Estimated by a model fitted to DFT

ML-estimated HSE06 gives one P atom in place of a host Hf atom adjacent to S at a site normally held by O in monoclinic HfO2 an energy released by the reaction P_Hf(-3) + S_O(0) → P_Hf–S_O(-3) of 1.52 eV.